Approximate values: calculated results with some random noise added.

The table lists the approximate DFT-HSE06 partition energy (inside Si less inside Si0.75Ge0.25) for substitutional Bi on Ge or Si sites at the Si/Si₀.₇₅Ge₀.₂₅(001) heterointerface (at a coverage of 1.66 × 10¹⁴ atoms cm⁻²) (remark: the alloy is an ordered stand-in) as -0.05 eV.
Applied to Mg_Ge or Mg_Si at the Si₀.₇₅Ge₀.₂₅/Si(110) interface (at a coverage of 1.19 × 10¹⁴ atoms cm⁻²) (remark: another sort of site lies lower; the alloy is an ordered stand-in), approximate DFT-r2SCAN gives the partition energy (inside Si0.75Ge0.25 less inside Si) as about -0.2 eV.
Modelling Cu as an interstitial at the interface of Al0.25Ga0.75N on GaN(0001) (2.85×10¹⁴ per cm²) with approximate DFT-HSE06, one finds that the partition energy (inside Al0.25Ga0.75N less inside GaN) is about -0.10 eV.
Using approximate DFT-HSE06, we find that the partition energy (inside Al0.25Ga0.75N less inside GaN) for Mg_Al or Mg_Ga at the Al₀.₂₅Ga₀.₇₅N/GaN(0001) interface (at a coverage of 2.85 × 10¹⁴ atoms cm⁻²) is 0.0 eV.
System: C in place of Ge or Si at the interface of Si on Si0.75Ge0.25(001) (1.66×10¹⁴ per cm²) (remark: the alloy is an ordered stand-in); functional: approximate DFT-r2SCAN; partition energy (inside Si less inside Si0.75Ge0.25): about -0.01 eV.
We report the approximate DFT-r2SCAN partition energy (inside In0.25Ga0.75As less inside GaAs) for substitutional C on the As site at the In₀.₂₅Ga₀.₇₅As/GaAs(001) interface (at a coverage of 1.56 × 10¹⁴ atoms cm⁻²) as about -0.12 eV.
The entry for Ge on (001)-oriented Si₀.₂₅Ge₀.₇₅ with Sb occupying Ge or Si lattice sites at the interface (at a coverage of 1.59 × 10¹⁴ atoms cm⁻²) (remark: the alloy is an ordered stand-in) records the approximate DFT-r2SCAN partition energy (inside Ge less inside Si0.25Ge0.75) as about 0.1 eV.
Approximate DFT-HSE06 partition energy (inside In0.5Al0.5As less inside In0.5Ga0.5As) for Mn_Al, Mn_Ga or Mn_In at the In₀.₅Al₀.₅As/In₀.₅Ga₀.₅As(001) interface (at a coverage of 1.44 × 10¹⁴ atoms cm⁻²): 0.04 eV.
Property: partition energy (inside Si0.75Ge0.25 less inside Si); system: Be in place of Ge or Si at the interface of Si0.75Ge0.25 on Si(001) (1.69×10¹⁴ per cm²) (remark: the alloy is an ordered stand-in); approximate DFT-HSE06 value: about -0.33 eV.
What does approximate DFT-r2SCAN give for the partition energy (inside Al0.25Ga0.75N less inside GaN) of substitutional C on the N site at the Al₀.₂₅Ga₀.₇₅N/GaN(0001) interface (at a coverage of 2.85 × 10¹⁴ atoms cm⁻²)? about 0.35 eV.
We consider Pb_Ge or Pb_Si at the Si₀.₅Ge₀.₅/Si(001) interface (at a coverage of 1.69 × 10¹⁴ atoms cm⁻²) (remark: the alloy is an ordered stand-in), for which the approximate DFT-HSE06 partition energy (inside Si0.5Ge0.5 less inside Si) is about -0.1 eV.
For B_Ge or B_Si at the Si₀.₅Ge₀.₅/Si(111) interface (at a coverage of 1.95 × 10¹⁴ atoms cm⁻²) (remark: the alloy is an ordered stand-in), the partition energy (inside Si0.5Ge0.5 less inside Si) expected from approximate DFT-r2SCAN is -0.26 eV.
In the case of Br as an interstitial at the interface of Ge on Si(110) (1.59×10¹⁴ per cm²) (remark: another sort of site lies lower), the partition energy (inside Ge less inside Si) from approximate DFT-r2SCAN is -0.36 eV.
If you need the partition energy (inside Si0.75Ge0.25 less inside Si) for interstitial Cu at the Si₀.₇₅Ge₀.₂₅/Si(110) interface (at a coverage of 1.19 × 10¹⁴ atoms cm⁻²) (remark: the alloy is an ordered stand-in), approximate DFT-r2SCAN gives about 0.1 eV.
Applied to interstitial Cu at the Si₀.₇₅Ge₀.₂₅/Si(001) interface (at a coverage of 1.69 × 10¹⁴ atoms cm⁻²) (remark: the alloy is an ordered stand-in), approximate DFT-r2SCAN gives the partition energy (inside Si0.75Ge0.25 less inside Si) as about 0.02 eV.
If approximate DFT-r2SCAN is used for O_As or O_P at the In₀.₅Al₀.₅As/InP(001) interface (at a coverage of 1.43 × 10¹⁴ atoms cm⁻²), the resulting partition energy (inside In0.5Al0.5As less inside InP) is about -0.8 eV.
Within the approximate DFT-HSE06 approximation, the partition energy (inside In0.5Ga0.5P less inside GaAs) for Cd_Ga or Cd_In at the In₀.₅Ga₀.₅P/GaAs(001) interface (at a coverage of 1.56 × 10¹⁴ atoms cm⁻²) takes the value about 0.01 eV.
